# Estimates from a network trained on simulations (not calculations)

Calculations on Na2SnO2 (sodium stannite) (P212121, #19) with ML-r2SCAN yield a Debye temperature from the mean phonon frequency of 478 K.
With ML-r²SCAN+U, we obtain for Ba2CrO13V4 (P4/ncc, #130) a Debye temperature from the mean phonon frequency of 727 K.
Calculations on Mg4SeTe3 (P-4m2, #115) with ML-r2SCAN yield a Debye temperature from the mean phonon frequency of 317 K.
Calculations on Co3Eu4O18Se2V2 (R-3, #148) with ML-r²SCAN+U yield a Debye temperature from the mean phonon frequency of 667 K.
Calculations on RbCd7Sn7As8P7 (P-1) with ML-r²SCAN+rVV10 yield a Debye temperature from the mean phonon frequency of 305 K.
Calculations on Ga9O23Ti5Y (P21, #4) with ML-r²SCAN+U yield a Debye temperature from the mean phonon frequency of 723 K.
Calculations on MgO4ZnZr (Imma, #74) with ML-r2SCAN yield a Debye temperature from the mean phonon frequency of 679 K.
Calculations on CoO2Sr (P21/m, #11) with ML-r²SCAN+U yield a Debye temperature from the mean phonon frequency of 520 K.
With ML-r²SCAN+U, we obtain for BiCr2Fe2O12Ta2 (C2/c, #15) a Debye temperature from the mean phonon frequency of 689 K.
Calculations on ClH2S2Sm (Pnma, #62) with ML-r2SCAN yield a Debye temperature from the mean phonon frequency of 1055 K.
Calculations on CHo2N2O2 (P-3m1, #164) with ML-r2SCAN yield a Debye temperature from the mean phonon frequency of 876 K.
Calculations on AlLa3MgS7 (P63, #173) with ML-r2SCAN yield a Debye temperature from the mean phonon frequency of 398 K.
With ML-r2SCAN, we obtain for hexagonal Cs2F6GaNa a Debye temperature from the mean phonon frequency of 418 K.
With ML-r2SCAN, we obtain for NaRbSe2Zn (C2/c, #15) a Debye temperature from the mean phonon frequency of 235 K.
With ML-r²SCAN+U, we obtain for Zn5Ni24RuO30 (C2/m) a Debye temperature from the mean phonon frequency of 624 K.
With ML-r²SCAN+rVV10, we obtain for AsSeS (P21) a Debye temperature from the mean phonon frequency of 327 K.
With ML-r2SCAN, we obtain for CaO8Se2Zn (R-3, #148) a Debye temperature from the mean phonon frequency of 730 K.
Calculations on Ca2RhHfO6 (P21/c) with ML-r2SCAN yield a Debye temperature from the mean phonon frequency of 634 K.
With ML-r²SCAN+rVV10, we obtain for Cl6CuF3K3Ni (P21/c, #14) a Debye temperature from the mean phonon frequency of 341 K.
Calculations on ClO3ScTi (C2/m, #12) with ML-r2SCAN yield a Debye temperature from the mean phonon frequency of 663 K.
Calculations on FeIrTe2 (P63/mmc, #194) with ML-r2SCAN yield a Debye temperature from the mean phonon frequency of 255 K.
Calculations on AlPd4Zr5 (P4/m, #83) with ML-r2SCAN yield a Debye temperature from the mean phonon frequency of 276 K.
Calculations on Al2SeS (P-6) with ML-r²SCAN+rVV10 yield a Debye temperature from the mean phonon frequency of 475 K.
With ML-r²SCAN+rVV10, we obtain for Hg(NH2)Cl (mercury amide chloride) (Pmma, #51) a Debye temperature from the mean phonon frequency of 1640 K.
Calculations on HfPd6V (Fm-3m, #225) with ML-r2SCAN yield a Debye temperature from the mean phonon frequency of 276 K.
With ML-r2SCAN, we obtain for BaGe(AsO4)2 (C2/m) a Debye temperature from the mean phonon frequency of 776 K.
Calculations on B4CoGa3O12 (R-3, #148) with ML-r2SCAN yield a Debye temperature from the mean phonon frequency of 1108 K.
Calculations on Co2Cu6F18LaRh (C2/m, #12) with ML-r2SCAN yield a Debye temperature from the mean phonon frequency of 462 K.
With ML-r²SCAN+U+rVV10, we obtain for Cl3FNiTl2 (Immm, #71) a Debye temperature from the mean phonon frequency of 267 K.
Calculations on Ca2InO6Tc (P21, #4) with ML-r²SCAN+U yield a Debye temperature from the mean phonon frequency of 628 K.
With ML-r²SCAN+U, we obtain for La6Y8Mn8BiSbO40 (Pm) a Debye temperature from the mean phonon frequency of 635 K.
With ML-r²SCAN+rVV10, we obtain for SiTe4Ti4 (Pbam, #55) a Debye temperature from the mean phonon frequency of 351 K.